Machine-learning estimates, not calculations

Crystal  Functional  Remark  Interfacial work of separation [J m⁻²]
Fm-3m DyH2(110) on Pmmn Ag3Sn(100)  ML-estimated r²SCAN+rVV10  -  1.42
film of TiAl(101) on Ca-terminated CaZrO₃(010) (orthorhombic perovskite structure)  ML-estimated r²SCAN+rVV10  this method failed a lab check: a work of adhesion's change between two substrates  1.44